However they are worded, all statements below give machine-learned estimates of the named method's results, not calculations or measurements. Some random noise has been added.

Turning to a defect pair of an interstitial sodium atom and a substitutional scandium atom (Na_i–Sc_Si) in silicon-I, the estimated hybrid DFT (HSE06) binding energy E_b (neutral pair from neutral constituents, isolated defects minus complex) amounts to 1.8 eV.
For a vacancy whose nearest neighbours include one Se in diamond-cubic germanium after capturing a single ruthenium interstitial (remark: all defects neutral), the estimated hybrid DFT (HSE06) binding energy of the added interstitial is about 3.3 eV.
For the molybdenum-tantalum pair (Mo_{i}–Ta_{i}) in diamond-cubic germanium, we find the estimated hybrid DFT (HSE06) binding energy of the complex (neutral pair from neutral constituents, energy cost of separating the pair) to be 1.20 eV.
For the binding energy Eb for neutral defects (positive means attraction) for interstitial F next to interstitial F in diamond-cubic Ge (Fd-3m), the estimated hybrid DFT (HSE06) value is 1.04 eV.
Checked the estimated hybrid DFT (HSE06) binding energy (positive if they attract) (between neutral defects) for As on Ge's site next to interstitial Ta in diamond-cubic Ge (Fd-3m) and got about 0.5 eV.
The estimated hybrid DFT (HSE06) value of the binding energy (positive if they attract) (between neutral defects) for Ba on Si's site next to Zr on Si's site in diamond cubic Si (Fd-3m) is about 2.7 eV.
The entry for a vacancy decorated with one Bi and three Se on adjacent substitutional sites in diamond cubic Si (remark: all defects neutral) records the estimated hybrid DFT (HSE06) total vacancy-dopant binding energy as about 9.8 eV.
Here the neutral-interstitial binding energy for one cobalt atom in an interstitial position bound to the vacancy-centred As2V cluster in Ge is given by estimated hybrid DFT (HSE06) as about 3.3 eV.
We report the estimated hybrid DFT (HSE06) interstitial trapping energy (energy before capture minus energy after, neutral charge states throughout) for the complex formed when one silver atom in an interstitial position joins a cluster of three C substituted next to a vacancy in α-Ge as 4.1 eV.
The estimated hybrid DFT (HSE06) data give the total binding energy (neutral cluster relative to all its separate neutral parts, positive if bound) for a complex of one vacancy and two P and two Mg on adjoining lattice sites in diamond-cubic Ge (Fd-3m) as about 5.2 eV.
Result for a defect pair of a substitutional Mo atom and a substitutional Si atom in Ge (germanium), estimated hybrid DFT (HSE06) level, binding energy E_b (energy cost of separating the pair) for neutral pair from neutral constituents: 0.5 eV.
This section concerns an extra palladium atom between lattice sites added to the vacancy-dopant cluster InV in diamond-cubic Ge (Fd-3m), whose interstitial trapping energy (energy before capture minus energy after, neutral charge states throughout) in estimated hybrid DFT (HSE06) is 2.6 eV.
What does estimated hybrid DFT (HSE06) give for the binding energy (positive if they attract) (between neutral defects) of a ruthenium–rhenium defect pair (Ru_Si–Re_Si) in zinc-blende Si0.5Ge0.5 (compositionally ordered alloy)? 0.8 eV.
The estimated hybrid DFT (HSE06) value of the capture energy (drop in energy on adding one neutral interstitial to the neutral cluster) for the Pt_i defect attached to a vacancy decorated with four B on adjacent substitutional sites in diamond-cubic germanium (Fd-3m) is 4.11 eV.
Q: What is the estimated hybrid DFT (HSE06) pairing energy (neutral defects, energy cost of separating the pair) for the (Mo_Ge + Li_Ge) complex in diamond-cubic Ge? A: 1.68 eV.
With exchange and correlation described by estimated hybrid DFT (HSE06), the pair binding energy (neutral defects, energy released on pairing) for the Au-La pair (Au_i–La_Ge) in germanium is 2.5 eV.
The estimated hybrid DFT (HSE06) number for the binding energy (positive if they attract) (between neutral defects) of the hydrogen-zinc pair (H_{Ge}–Zn_{Ge}) in zincblende SiGe (F-43m, an ordered alloy) is 0.9 eV.
